These calculated values have been blurred a little, so none is exact.

The approximate HSE06 data give the binding energy of the complex (positive = bound) for neutral defects for the Al_{Si}–O_{C} complex in 4H-SiC (P63mc, No. 186) as about 3.4 eV.
Our approximate HSE06 estimate of the binding energy of the complex (positive = bound) for neutral defects for the Ga_{Mg}–H_{i} complex in rock-salt MgO is 3.02 eV.
In the approximate HSE06 description of Ga on Hf's site next to W on Hf's site in HfZrO4 (Pc, an ordered alloy) (remark: a level of Ga_Hf–W_Hf may be missing), the binding energy of the complex (positive = bound) for neutral defects is about 3.31 eV.
Density functional theory with approximate HSE06 puts the binding energy of the complex (positive = bound) for neutral defects for the Be_{Ga}–Be_{Ga} complex in cubic GaSb at about -0.6 eV.
